Values estimated by a neural network for real and hypothetical materials:

compound  functional  remark  result
CdZnTe$_{2}$(100) [zincblende (110)]/CaO$_{2}$(001) interface, coincidence cell 2  ML-r2SCAN+rVV10 with HSE06 band edges  -  E$_{v}$(CdZnTe$_{2}$) - E$_{v}$(CaO$_{2}$) 1.28 eV
Bi$_{2}$OS$_{2}$(001)/Ta$_{2}$O$_{5}$(100) interface  ML-r2SCAN+rVV10 with HSE06 band edges  -  E$_{v}$(Bi$_{2}$OS$_{2}$) - E$_{v}$(Ta$_{2}$O$_{5}$) 2.72 eV
I-42d CuInSe2(110) on Aea2 Si2CN4(100)  ML-r2SCAN+rVV10 with HSE06 band edges  -  E$_{v}$(CuInSe$_{2}$) - E$_{v}$(Si$_{2}$CN$_{4}$) 1.58 eV
Pnnm CaBr2(010) on F-43m GaAs(110)  ML-r2SCAN+rVV10 with HSE06 band edges  -  E$_{v}$(CaBr$_{2}$) - E$_{v}$(GaAs) -2.55 eV
Fm-3m NaCl(110) on R-3m LiCoO2(10-14), fit 2  ML-r2SCAN+rVV10 with HSE06 band edges  -  E$_{v}$(NaCl) - E$_{v}$(LiCoO$_{2}$) -1.65 eV
NdSF(001)/Al$_{4}$CO$_{4}$(010) interface  ML-r2SCAN+rVV10 with HSE06 band edges  4f levels left out  E$_{v}$(NdSF) - E$_{v}$(Al$_{4}$CO$_{4}$) 0.99 eV
I41/a HfGeO4(001) on P3221 SiO2(10-11), fit 3  ML-r2SCAN+rVV10 with HSE06 band edges  -  E$_{v}$(HfGeO$_{4}$) - E$_{v}$(SiO$_{2}$) 0.11 eV
BiGaO3(001)/thallium hexachloroplatinate (100) heterostructure  ML-r2SCAN+rVV10 with HSE06 band edges  -  E$_{v}$(BiGaO$_{3}$) - E$_{v}$(Tl$_{2}$PtCl$_{6}$) -0.05 eV
KF(100)/cubic C(110) interface, coincidence cell 2  ML-r2SCAN+rVV10 with HSE06 band edges  -  E$_{v}$(KF) - E$_{v}$(C) -1.13 eV
CaWO$_{4}$(001)/GeS$_{2}$(001) interface  ML-r2SCAN+rVV10 with HSE06 band edges  -  E$_{v}$(CaWO$_{4}$) - E$_{v}$(GeS$_{2}$) -1.18 eV
P-3m1 Sm2O2S(0001) on R32 Ga7Te10(01-12)  ML-r2SCAN+rVV10 with HSE06 band edges  4f levels left out  E$_{v}$(Sm$_{2}$O$_{2}$S) - E$_{v}$(Ga$_{7}$Te$_{10}$) -1.42 eV
P4/nmm Ba2OTe(001) on Pna21 ZnGeN2(010)  ML-r2SCAN+rVV10 with HSE06 band edges  -  E$_{v}$(Ba$_{2}$OTe) - E$_{v}$(ZnGeN$_{2}$) 0.82 eV
NaMgF$_{3}$(001)/cubic HfO$_{2}$(111) interface  ML-r2SCAN+rVV10 with HSE06 band edges  -  E$_{v}$(NaMgF$_{3}$) - E$_{v}$(HfO$_{2}$) -3.35 eV
P63/mmc MoSe2(0001) on F-43m InAs(110)  ML-r2SCAN+rVV10 with HSE06 band edges  -  E$_{v}$(MoSe$_{2}$) - E$_{v}$(InAs) -0.22 eV
ZnF$_{2}$(100)/Tl$_{2}$BeF$_{4}$(100) interface  ML-r2SCAN+rVV10 with HSE06 band edges  -  E$_{v}$(ZnF$_{2}$) - E$_{v}$(Tl$_{2}$BeF$_{4}$) -2.06 eV
Si(100)/cubic CdS(110) interface  ML-r2SCAN+rVV10 with HSE06 band edges  -  E$_{v}$(Si) - E$_{v}$(CdS) 1.54 eV
CuPN$_{2}$(100)/Lu$_{2}$O$_{3}$(110) interface  ML-r2SCAN+rVV10 with HSE06 band edges  -  E$_{v}$(CuPN$_{2}$) - E$_{v}$(Lu$_{2}$O$_{3}$) 1.83 eV
KMgF$_{3}$(100)/P$_{2}$O$_{5}$(100) interface  ML-r2SCAN+rVV10 with HSE06 band edges  -  E$_{v}$(KMgF$_{3}$) - E$_{v}$(P$_{2}$O$_{5}$) 2.27 eV
SrSiO$_{3}$(11-1)/InGaO$_{3}$(0001) interface  ML-r2SCAN+rVV10 with HSE06 band edges  -  E$_{v}$(SrSiO$_{3}$) - E$_{v}$(InGaO$_{3}$) -0.51 eV
YScO$_{3}$(100)/NaHoS$_{2}$(10-14) interface, coincidence cell 2  ML-r2SCAN+rVV10 with HSE06 band edges  4f levels left out  E$_{v}$(YScO$_{3}$) - E$_{v}$(NaHoS$_{2}$) -1.56 eV
Sb$_{2}$Te$_{3}$(0001)/BaAgSb(10-10) interface  ML-r2SCAN+rVV10 with HSE06 band edges  -  E$_{v}$(Sb$_{2}$Te$_{3}$) - E$_{v}$(BaAgSb) -0.84 eV
c-BN(100)/GdVO$_{4}$(110) interface  ML-r2SCAN+rVV10 with HSE06 band edges  4f levels left out  E$_{v}$(BN) - E$_{v}$(GdVO$_{4}$) 2.33 eV
PbF$_{2}$(110)/ZnTe(100) interface  ML-r2SCAN+rVV10 with HSE06 band edges  -  E$_{v}$(PbF$_{2}$) - E$_{v}$(ZnTe) -3.26 eV
CuAlS$_{2}$(110)/ferroelectric orthorhombic HfO$_{2}$(110) interface  ML-r2SCAN+rVV10 with HSE06 band edges  -  E$_{v}$(CuAlS$_{2}$) - E$_{v}$(HfO$_{2}$) 2.98 eV
YNiBi(100)/SrZn$_{2}$As$_{2}$(0001) interface  ML-r2SCAN+rVV10 with HSE06 band edges  -  E$_{v}$(YNiBi) - E$_{v}$(SrZn$_{2}$As$_{2}$) 0.63 eV
LiF(100)/Ca$_{2}$Ge(001) interface  ML-r2SCAN+rVV10 with HSE06 band edges  -  E$_{v}$(LiF) - E$_{v}$(Ca$_{2}$Ge) -7.25 eV
P-3m1 MgBr2(0001) on P4/nmm PbClF(001), fit 2  ML-r2SCAN+rVV10 with HSE06 band edges  -  E$_{v}$(MgBr$_{2}$) - E$_{v}$(PbClF) 0.18 eV
P4mm PbTiO3(100) on R-3m RbLaO2(0001)  ML-r2SCAN+rVV10 with HSE06 band edges  -  E$_{v}$(PbTiO$_{3}$) - E$_{v}$(RbLaO$_{2}$) -1.90 eV
FeSe$_{2}$(001)/rhombohedral GeTe(11-20) interface  ML-r2SCAN+rVV10 with HSE06 band edges  -  E$_{v}$(FeSe$_{2}$) - E$_{v}$(GeTe) -0.62 eV
Fm-3m CaF2(110) on P42/mnm MnF2(101)  ML-r2SCAN+rVV10 with HSE06 band edges  -  E$_{v}$(CaF$_{2}$) - E$_{v}$(MnF$_{2}$) -3.27 eV
I4/mmm CaO2(001) on R-3m CdCN2(01-12)  ML-r2SCAN+rVV10 with HSE06 band edges  -  E$_{v}$(CaO$_{2}$) - E$_{v}$(CdCN$_{2}$) -0.85 eV
HgCdO$_{2}$(100)/PtS(101) interface  ML-r2SCAN+rVV10 with HSE06 band edges  -  E$_{v}$(HgCdO$_{2}$) - E$_{v}$(PtS) -1.02 eV